Every entry in this file is a machine-learned estimate of what the listed functional would return, not a calculated or measured result. Some random noise has been added.

Surrogate hybrid DFT (HSE06) | the Ag_i–Hf_Si center in Si | binding energy for neutral pair from neutral constituents (positive = bound) | 2.2 eV
At the surrogate hybrid DFT (HSE06) level, the interstitial binding energy (relative to the existing neutral cluster and a distant neutral interstitial, positive if bound) for the B_i defect bound to a dopant-vacancy complex of composition Sb2V in diamond cubic silicon is about 5.79 eV.
Going by surrogate DFT (r2SCAN), the segregation energy per atom (most stable interface position minus a position inside the semiconductor) for an interstitial nickel atom at the buried interface of Ir₂Si-covered Ge(110) (remark: an idealized interface) should be -1.7 eV.
Checked the surrogate DFT (r2SCAN) impurity-modified work of separation for Ag(001) in contact with TaN(10-10) (tungsten carbide type) across an interface containing sulfur at 3.2 atoms per nm² (remark: not checked against measurements) and got 0.5 J m-2.
For the HfSi/Ge(110) heterointerface hosting arsenic at a site normally held by Ge (remark: an idealized interface), the segregation energy (dopant energy at the best interface site minus that inside the semiconductor) expected from surrogate DFT (r2SCAN) is -1.2 eV.
Surrogate hybrid DFT (HSE06) | interstitial C next to a substitutional Hf impurity in diamond cubic silicon (Fd-3m) | pairing energy (neutral pair from neutral constituents, > 0 is attractive) | 2.1 eV
The entry for diamond cubic Si containing a single iron interstitial attached to the P4V complex records the surrogate hybrid DFT (HSE06) trap binding energy (last interstitial only, all species neutral, positive if trapped) as about 2.69 eV.
Checked the surrogate hybrid DFT (HSE06) stepwise interstitial binding energy for an extra aluminum atom between lattice sites trapped by the dopant-decorated vacancy Mg2V in α-germanium (remark: all defects neutral) and got about 2.9 eV.
The interfacial dopant segregation energy obtained with surrogate DFT (r2SCAN) for the Fe_i defect at the interface that Si(001) forms with PdGa₅ (remark: an idealized interface) is -2.1 eV.
The surrogate hybrid DFT (HSE06) data give the association energy for neutral pair from neutral constituents (positive means attraction) for N on P's site next to interstitial Pt in zinc-blende InP (F-43m) as 0.57 eV.
With surrogate hybrid DFT (HSE06), the complex binding energy for neutral pair from neutral constituents (energy cost of separating the pair) for the Fe_Si–Co_i pair in HfO4Si (No. 141) is 5.7 eV.
The surrogate DFT (r2SCAN) solute segregation energy (energy with the dopant at its preferred interface site less that with it in the semiconductor) for one vanadium atom in an interstitial position at the junction of Mo₃Si (A15) and Si(110) (remark: an idealized interface) is -2.9 eV.
For a vacancy whose nearest neighbours include one Be in diamond-cubic Ge (Fd-3m) after capturing one hafnium atom in an interstitial position, the interstitial trapping energy (energy before capture minus energy after, neutral charge states throughout) at the surrogate hybrid DFT (HSE06) level of theory is about 3.35 eV.
Surrogate DFT (r2SCAN) predicts the segregation energy (dopant energy at the best interface site minus that inside the semiconductor) for an extra tantalum atom between lattice sites in the interfacial region of Nb (bcc)/Si(110) (remark: an idealized interface) to be about -2.7 eV.
Modelling the Ni(001)/TiO2-terminated cubic perovskite-structured SrTiO₃(001) interface with 10.5 atoms of oxygen per square nanometre (remark: not checked against measurements) with surrogate DFT (r2SCAN), one finds that the work of separation after relaxation is 0.4 J m-2.
For a complex of an extra zirconium atom on the monolayer and an added sulfur atom on top of the layer at nearest-neighbour separation in 1L MoSe₂, the pair binding energy (energy of the isolated neutral defects minus that of the neutral pair) expected from surrogate hybrid DFT (HSE06) is 3.2 eV.
For the Eb for neutral defects (positive = bound) for Ca_Ge-Ruᵢ in diamond-cubic germanium (Fd3̄m), the surrogate hybrid DFT (HSE06) value is 2.01 eV.
